Estimates, from a fitted model

The ML-estimated elastic constant c12 of PbCr3 is generally given as 66 gigapascals.